At the ML-r2SCAN+U level, the (100) surface of AgCu3O2 [I4132] (from the bulk band edges) shows a CBM depth below vacuum of 4.18 eV.